Surrogate-model predictions

Task: estimate the ML-predicted HSE06 result for a nearest-neighbor pair of a Fe_i interstitial and an O atom occupying a N site in BN (space group F-43m).
Answer: pair binding energy at total charge +3 -2.18 eV

Q: What does ML-HSE06 give for the Sc_Hf substitutional defect paired with N at an interstitial site at nearest-neighbour distance in monoclinic HfO2 (space group P21/c)?
A: The binding energy for Sc_Hf(-1) + N_i(+3) → Sc_Hf–N_i(+2) is 1.4 eV.

Q: What does ML-HSE06 give for a vacancy on the Si sublattice next to substitutional Ag on the Si site in silicon?
A: The charge-neutral pair binding energy is 3.02 eV.

Task: estimate the ML-HSE06 result for the Hf_Si substitutional defect immediately neighbouring the N interstitial in α-quartz SiO2.
Answer: neutral complex dissociation energy 0.42 eV

Q: What does surrogate HSE06 give for substitutional Cu on the Al site next to a vacancy on the O sublattice in θ-Al2O3?
A: The binding energy (attraction positive) for Cu_Al(-1) + v_O(0) → Cu_Al–v_O(-1) is 2.27 eV.

Q: What does ML-predicted HSE06 give for W on the Zr sublattice and P substituting for Si side by side in zircon, ZrSiO4?
A: The binding energy (positive if they attract) (P_Si(-1) + W_Zr(-2) → P_Si–W_Zr(-3)) is 0.47 eV.

Q: What does surrogate HSE06 give for a fluorine atom occupying an oxygen site next to titanium in place of one indium atom in crystalline InGaZnO4, with Ga and Zn ordered in rows?
A: The E_B (neutral) is -0.26 eV.

Task: estimate the ML-HSE06 result for Be on the Zr site paired with Na at a Zr site in monoclinic ZrO2.
Answer: binding energy of the -1 complex 1.61 eV

Task: estimate the ML-predicted HSE06 result for In on the Ge site paired with O substituting for Ge in germanium.
Answer: charge-conserving binding energy for In_Ge(-1) + O_Ge(+1) → In_Ge–O_Ge(0) 1.41 eV

Task: estimate the surrogate HSE06 result for the Zr_Ga-H_i pair in ZB GaAs.
Answer: binding energy at E_F = mid-gap 0.39 eV

Q: What does ML-predicted HSE06 give for arsenic replacing a nitrogen atom next to a chlorine atom at an interstitial site in wurtzite AlN?
A: The binding energy (positive if they attract) (between neutral defects) is 0.39 eV.

Task: estimate the estimated HSE06 result for Y on Si's site next to a vacancy of N in β-Si3N4.
Answer: binding energy (positive if they attract) (between neutral defects) 4.76 eV

Q: What does surrogate HSE06 give for Te on the O site next to a Zr_i interstitial in Hf0.5Zr0.5O2 in hafnia's polar orthorhombic form, with Hf and Zr in alternate (001) planes?
A: The binding energy (attraction positive) for Te_O(0) + Zr_i(-1) → Te_O–Zr_i(-1) is 0.77 eV.

Q: What does surrogate HSE06 give for Cl on C's site next to interstitial Fe in 3C-SiC?
A: The charge-conserving binding energy for Cl_C(+1) + Fe_i(0) → Cl_C–Fe_i(+1) is 0.73 eV.

Q: What does ML-HSE06 give for interstitial O directly beside a single Se atom replacing O in monoclinic Ga2O3?
A: The binding energy (positive if they attract) (Se_O(0) + O_i(-2) → Se_O–O_i(-2)) is 0.43 eV.

Q: What does ML-HSE06 give for a complex of an extra Li atom between lattice sites and substitutional Si on the Zn site at nearest-neighbour separation in wurtzite ZnO?
A: The binding energy (positive if they attract) (Fermi level at the valence band's top) is -1.03 eV.

Task: estimate the ML-HSE06 result for the Si_Ge-W_Ge complex in α-quartz GeO2 (space group P3121).
Answer: binding energy (attraction positive) for Si_Ge(0) + W_Ge(+1) → Si_Ge–W_Ge(+1) 0.08 eV

Task: estimate the ML-predicted HSE06 result for the first-neighbour pair formed by a single F interstitial and the Fe_i defect in tetragonal rutile SnO2.
Answer: binding energy of the complex formed via F_i(0) + Fe_i(+3) → F_i–Fe_i(+3) 0.46 eV

Q: What does ML-predicted HSE06 give for the C-on-O substitution adjacent to a single N atom replacing O in cubic Y2O3?
A: The pair binding energy at total charge -3 is -0.44 eV.

Task: estimate the ML-estimated HSE06 result for P on Ga's site next to Ta on Ga's site in wurtzite GaN (space group P63mc).
Answer: binding energy of the complex formed via P_Ga(0) + Ta_Ga(0) → P_Ga–Ta_Ga(0) 0.93 eV